Surrogate-model predictions

According to estimated r2SCAN+rVV10, cubic Mo3Si(110) on a rhombohedral RbHoSe2(10-11) substrate (remark: this method failed a lab check: work of separation) has a work of separation of 1.57 J/m².
At the estimated r2SCAN+rVV10 level, P4/nmm ThOS(001) on Cmc21 Sr2Nb2O7(010) shows a work of separation of 0.7 J/m².
According to estimated r2SCAN+rVV10, tetragonal Bi2O2Te(101) on a hexagonal KSnAs(10-10) substrate has a work of separation of 0.68 J/m².
At the estimated r2SCAN+rVV10 level, SiO2(001) [P41212] on a monoclinic TaON(100) substrate shows a work of separation of 2.97 J/m².
According to estimated r2SCAN+rVV10, cubic Li2S(111) on a β-PbF2(111) substrate has a work of separation of 0.97 J/m².
According to estimated r2SCAN+rVV10, WC-type ZrTe(10-10) on an orthorhombic CsS(101) substrate (remark: this method failed a lab check: work of separation) has a work of separation of 0.27 J/m².
According to estimated r2SCAN+rVV10, Fm-3m Pd(111) on I41/amd TiO2(101) (remark: this method failed a lab check: work of separation) has a work of separation of 1.01 J/m².
At the estimated r2SCAN+rVV10 level, hexagonal YCu5(0001) on a trigonal Ag2BaS2(10-11) substrate (remark: this method failed a lab check: work of separation) shows a work of separation of 1.31 J/m².
According to estimated r2SCAN+rVV10, Tl(0001) on a NiSi(111) substrate (remark: this method has passed no lab check, and failed one on pairs that react) has a work of separation of 1.47 J/m².
At the estimated r2SCAN+rVV10 level, L10 MnPt(110) on an antifluorite Na2Te(111) substrate (remark: this method failed a lab check: work of separation) shows a work of separation of 0.71 J/m².
According to estimated r2SCAN+rVV10, I41md TaAs(001) on P6/mmm LaZn5(11-21) has a work of separation of 3.56 J/m².
At the estimated r2SCAN+rVV10 level, tetragonal Sn(110) on a tetragonal LaOF(001) substrate (remark: this method failed a lab check: work of separation) shows a work of separation of 0.6 J/m².
At the estimated r2SCAN+rVV10 level, AlB2-type YSi2(11-20) on a monoclinic NbAs2(20-1) substrate shows a work of separation of 1.57 J/m².
At the estimated r2SCAN+rVV10 level, rhombohedral Bi(01-12) on an orthorhombic BaCl2(100) substrate (remark: this method failed a lab check: work of separation) shows a work of separation of 0.28 J/m².
At the estimated r2SCAN+rVV10 level, Fm-3m TbTe(100) on Pnma PdSi(101) shows a work of separation of 1.57 J/m².
According to estimated r2SCAN+rVV10, tetragonal TaAs(001) on a η′-Cu6Sn5(100) substrate has a work of separation of 3.16 J/m².
According to estimated r2SCAN+rVV10, cubic ScB12(110) on an orthorhombic YAlO3(100) substrate (remark: this method failed a lab check: work of separation) has a work of separation of 2.42 J/m².
According to estimated r2SCAN+rVV10, tetragonal MnIr(112) on a cubic MgAu(110) substrate has a work of separation of 2.96 J/m².
According to estimated r2SCAN+rVV10, cubic Mg2Ge(110) on a cubic ZrO2(110) substrate has a work of separation of 1.68 J/m².
At the estimated r2SCAN+rVV10 level, Sr(111) on a tetragonal zirconia-type ZrO2(001) substrate (remark: this method failed a lab check: a work of adhesion's change between two substrates) shows a work of separation of 1.38 J/m².
According to estimated r2SCAN+rVV10, orthorhombic CrB(111) on a cubic BaMoO3(100) substrate has a work of separation of 2.49 J/m².
According to estimated r2SCAN+rVV10, Be(0001) on MoN(10−10) (δ-MoN structure) (remark: this method has passed no lab check, and failed one on pairs that react) has a work of separation of 2.66 J/m².
According to estimated r2SCAN+rVV10, C15 ZrW2(100) on a cubic PbS(110) substrate (remark: this method failed a lab check: work of separation) has a work of separation of 2.58 J/m².
At the estimated r2SCAN+rVV10 level, trigonal Ti3O(0001) on an orthorhombic PdGe(101) substrate shows a work of separation of 3.86 J/m².
According to estimated r2SCAN+rVV10, chalcopyrite CuAlTe2(001) on a tetragonal AgIn5Se8(001) substrate has a work of separation of 0.28 J/m².
According to estimated r2SCAN+rVV10, hexagonal Hf5Al3N(10-10) on a hexagonal Zr5Si3(10-10) substrate has a work of separation of 4.19 J/m².
According to estimated r2SCAN+rVV10, cubic Ca(110) on a hexagonal Sc5Si3(10-10) substrate has a work of separation of 1.61 J/m².
At the estimated r2SCAN+rVV10 level, orthorhombic VB(010) on an α-ThSiO4(110) substrate (remark: this method failed a lab check: work of separation) shows a work of separation of 1.78 J/m².
According to estimated r2SCAN+rVV10, orthorhombic Ge2ON2(110) on a rhombohedral CdCN2(01-12) substrate has a work of separation of 1.25 J/m².
At the estimated r2SCAN+rVV10 level, P4/mmm Ba2Nb5O9(001) on P4/mmm TiAlN2(001) [rock salt (100)] shows a work of separation of 3.05 J/m².
At the estimated r2SCAN+rVV10 level, hexagonal Sr(0001) on a cubic Pd3Sn(111) substrate shows a work of separation of 2.17 J/m².
According to estimated r2SCAN+rVV10, Fm-3m BaSe(100) on Ibam Na3AgO2(001) has a work of separation of 0.61 J/m².